At the ML-r2SCAN+rVV10 level, a film of cubic Ba3SnO(100) on body-centered cubic Mo(100) shows a contact potential of -1.02 eV. According to ML-r2SCAN+rVV10, a film of trigonal HfTe2(0001) on face-centered cubic Au(110), coincidence cell 2 has a contact potential of -0.23 eV. At the ML-r2SCAN+rVV10 level, I41/amd YSi2(103) on Pm-3m YbIn(110) shows a contact potential of 0.70 eV. According to ML-r2SCAN+rVV10, a film of hexagonal Ru(0001) on hexagonal NbN(10-11) has a contact potential of 1.34 eV. According to ML-r2SCAN+rVV10, a film of orthorhombic Y4C5(110) on NaCl-type ThP(100) has a contact potential of 0.81 eV. According to ML-r2SCAN+rVV10, P4/mbm Hf3Ge2(100) on Pm-3m TiRu(110) has a contact potential of -1.10 eV. At the ML-r2SCAN+rVV10 level, a film of hexagonal MoP(10-10) on cubic TiC(100) shows a contact potential of 0.76 eV. At the ML-r2SCAN+rVV10 level, a film of hexagonal Ru(10-10) on NaCl-type TbP(100) shows a contact potential of 0.86 eV. According to ML-r2SCAN+rVV10, a film of bct In(101) on body-centered cubic Nb(100) has a contact potential of 0.29 eV. According to ML-r2SCAN+rVV10, Fd-3m YNi2(111) on Pnma Ir2Si(100) has a contact potential of -1.24 eV. At the ML-r2SCAN+rVV10 level, a film of cubic ZrIr3(111) on orthorhombic Cu2SnTe3(121) shows a contact potential of 0.27 eV. According to ML-r2SCAN+rVV10, I4/mcm CuAl2(110) on Immm Nb3B4(001) has a contact potential of 0.46 eV. At the ML-r2SCAN+rVV10 level, a film of tetragonal YSi2(001) on hexagonal Nb2AlC(10-10) shows a contact potential of 0.39 eV. According to ML-r2SCAN+rVV10, a film of cubic ErSb(100) on hexagonal LaZn5(10-10), coincidence cell 3 has a contact potential of 0.21 eV. At the ML-r2SCAN+rVV10 level, a film of cubic TiC(100) on TaN(10-10) (P-62m) shows a contact potential of 0.68 eV. At the ML-r2SCAN+rVV10 level, a film of body-centered cubic Na(110) on MgCu2-type ZrW2(100) shows a contact potential of -1.22 eV. At the ML-r2SCAN+rVV10 level, a film of trigonal SiTe2(0001) on A15 Nb3Au(111) shows a contact potential of 1.02 eV. According to ML-r2SCAN+rVV10, a film of cubic LaSb(100) on α-Tl(0001), coincidence cell 3 has a contact potential of 0.29 eV. According to ML-r2SCAN+rVV10, a film of cubic LaCd(110) on cubic Ca(111) has a contact potential of 0.21 eV. At the ML-r2SCAN+rVV10 level, I4/mmm In(001) on I4/m Hf5Te4(110) shows a contact potential of 0.54 eV. At the ML-r2SCAN+rVV10 level, I41/amd Mo2N(101) on I4/mmm Pt2Si(100) shows a contact potential of -1.48 eV. At the ML-r2SCAN+rVV10 level, a film of orthorhombic CoB(210) on B1 NdSb(100) shows a contact potential of 1.39 eV. At the ML-r2SCAN+rVV10 level, a film of tetragonal InBi(001) on monoclinic ZrTe3(001) shows a contact potential of -0.50 eV. According to ML-r2SCAN+rVV10, a film of cubic TiRu(111) on fcc Ni(100) has a contact potential of -0.77 eV.